Neural-network predictions for known or invented materials (not calculations):

ML-HSE06 run on ordered Rb₀.₅Na₀.₅HgF₂ in I-4m2 finished: estimated Eg^dir = 3.78 eV
ML-r2SCAN+SOC run on B₂₂H₂₈P₂O₂S₂ in C2 finished: spin-splitting energy ΔE (CB) = 0.0 meV
ML-r2SCAN run on Pd₈Si₂As in C2/m finished: mean interband ε″ (800–2500 nm) = 30.2
ML-r2SCAN run on Sc₁₄Zn₇Sb₁₄Pt₂₄ in P4/mmm finished: solar-weighted absorptance of an optically thick sample = 46.0 %
ML-r2SCAN run on Zn₆CrNi₁₀GePt₆ in Immm finished: worst-axis ρ0λ = 22.5 ×10⁻¹⁶ Ω m²
ML-r2SCAN+rVV10 run on Cu(001) in contact with Pt₂Si(112) (remark: this method failed a lab check) finished: Young–Dupré contact angle = 54 °
ML-r2SCAN run on Rh₂ZrSb in P6₃/mmc finished: C44 = 55.6 GPa
ML-HSE06 run on LaYO₃ in R3c finished: birefringence magnitude = 0.058